Estimated by a model fitted to DFT

Formula; Theory; Remark; Interfacial work of separation [J/m2]
face-centered cubic Pt(110)/tetragonal Ba2HfS4(001); ML-r2SCAN+rVV10; this method failed a lab check: work of separation; 1.8
cubic ScPt3(111)/3C-Ag(111); ML-r2SCAN+rVV10; -; 3.1
tetragonal Mo3B2(110)/hexagonal Ru(10-11); ML-r2SCAN+rVV10; -; 6.1
trigonal BaMg2P2(0001)/monoclinic YTaO4(001); ML-r2SCAN+rVV10; -; 0.9
D019 Ti3Al(0001)/cubic YZn(111); ML-r2SCAN+rVV10; -; 2.9
Ni(001)/Mo-ended Mo2B(001) (CuAl2 type) stack; ML-r2SCAN+rVV10; this method has passed no lab check, and failed one on pairs that react; 4.8
Pt(111)/LaAlO3(11−20) (rhombohedral perovskite type) stack; ML-r2SCAN+rVV10; this method failed a lab check: a work of adhesion's change between two substrates; 1.3
hexagonal Ti(0001)/trigonal CaMg2N2(0001); ML-r2SCAN+rVV10; this method failed a lab check: work of separation; 1.7
face-centered cubic Pd(111)/trigonal SiTe2(0001); ML-r2SCAN+rVV10; -; 2.2
cubic La(111)/hexagonal MgB2(10-11); ML-r2SCAN+rVV10; -; 2.4
B35 CoSn(10-10)/hexagonal PtSn(10-10); ML-r2SCAN+rVV10; -; 2.8
I4/mcm Ir3Si(110) on P4/nmm InBi(001); ML-r2SCAN+rVV10; -; 2.6